These calculated values have been blurred a little, so none is exact.

Our approximate r2SCAN+rVV10 with HSE06 band edges estimate of the band offset CBM(In2Se3-up) − CBM(BiTeI) for In2Se3-up on BiTeI is -0.51 eV.
For a PtSeS/ZrNI heterobilayer, approximate r2SCAN+rVV10 with HSE06 band edges gives the band offset CBM(PtSeS) − CBM(ZrNI) as -0.1 eV.
Approximate r2SCAN+rVV10 with HSE06 band edges predicts the band offset CBM(PtTeSe) − CBM(ZrSe2) for a PtTeSe/ZrSe2 heterobilayer to be 0.12 eV.
For a PtTeSe/MoSSe heterobilayer, the approximate r2SCAN+rVV10 with HSE06 band edges band offset CBM(PtTeSe) − CBM(MoSSe) is -1.00 eV.
At the approximate r2SCAN+rVV10 with HSE06 band edges level, the band offset CBM(SnSe2) − CBM(HfS3) for SnSe2 on HfS3 is -0.08 eV.
Approximate r2SCAN+rVV10 with HSE06 band edges | a MoTeS/PtS2 heterobilayer | band offset CBM(MoTeS) − CBM(PtS2) | about -0.55 eV
For a MgBr2/SnS2 heterobilayer, the approximate r2SCAN+rVV10 with HSE06 band edges band offset CBM(MgBr2) − CBM(SnS2) is 2.8 eV.
Within approximate r2SCAN+rVV10 with HSE06 band edges, the band offset CBM(ZrSeS) − CBM(WSTe) for a ZrSeS/WSTe heterobilayer (remark: unreliable, as it has next to no gap) comes to -1.58 eV.
Within the approximate r2SCAN+rVV10 with HSE06 band edges approximation, the band offset CBM(MoSSe) − CBM(PtSeTe) for a MoSSe/PtSeTe heterobilayer takes the value 0.19 eV.
Here the band offset CBM(PtS2) − CBM(ZrS2) for PtS2 on ZrS2 is given by approximate r2SCAN+rVV10 with HSE06 band edges as 0.4 eV.
The approximate r2SCAN+rVV10 with HSE06 band edges result for the band offset CBM(PdSe2) − CBM(WSe2) of PdSe2 on WSe2 is -0.57 eV.
Our approximate r2SCAN+rVV10 with HSE06 band edges estimate of the band offset CBM(WSeS) − CBM(HfSe2) for WSeS on HfSe2 is about 0.5 eV.
The approximate r2SCAN+rVV10 with HSE06 band edges prediction for the band offset CBM(LaOI) − CBM(HfSe3) of a LaOI/HfSe3 heterobilayer is 1.8 eV.
At the approximate r2SCAN+rVV10 with HSE06 band edges level, the band offset CBM(CaI2) − CBM(BiBrTe) for a CaI2/BiBrTe heterobilayer is 1.93 eV.
The entry for WSeTe on PtSe2 records the approximate r2SCAN+rVV10 with HSE06 band edges band offset CBM(WSeTe) − CBM(PtSe2) as about 0.69 eV.
With exchange and correlation described by approximate r2SCAN+rVV10 with HSE06 band edges, the band offset CBM(BiOCl) − CBM(Mo0.5W0.5Se2) for a BiOCl/MoxW1−xSe2 (x = 0.5) heterobilayer is about -0.6 eV.
The band offset CBM(CaFI) − CBM(BiOCl) obtained with approximate r2SCAN+rVV10 with HSE06 band edges for a CaFI/BiOCl heterobilayer is 3.37 eV.
